Estimates, from a fitted model

Columns: ML-estimated energy gap [eV]; ML-estimated high-frequency dielectric constant; ML-estimated shear modulus [GPa]; ML-estimated enthalpy of formation from the elements [eV atom⁻¹]
Cl2O5Zn6: 3.65 3.35 28.0 -1.7
mercury magnesium sulfide Hg0.96Mg0.04S: 1.45 7.8 13.8 -0.30
lanthanum iridium oxide La3IrO7: 0.59 6.2 57 -2.9
ErCu3S3: 1.65 8.2 34.9 -1.0
Sc2Mg3Si3O12: 6.53 3.07 84 -3.4
titanium ytterbium oxide Ti1.97Yb0.03O5: 2.93 5.5 65 -3.0
ZnTe0.35Se0.65: 2.30 6.5 27.2 -0.77
Ba(WO3)2: 1.85 4.60 49.1 -2.5
CsGd7Te3S8: 2.04 6.6 25.8 -2.1
Cu2GeSe1.69S1.31 [Imm2, #44]: 1.19 10.4 27.1 -0.33
Ca2Si0.0156Ge0.3744Sn0.6Bi0.01: 0.81 14.8 21.3 -0.72
ZnSrSeO: 3.07 4.61 30.3 -2.0
tin strontium selenide Sn0.37Sr0.63Se: 1.70 7.9 24.2 -1.6
Rb2TeBr4.3Cl1.7: 2.11 4.14 7.3 -1.2
LiAlRh4O8: 2.07 6.1 61 -1.5
Ba3.75Sr0.25Fe2S4I5: 1.91 4.75 14.5 -1.7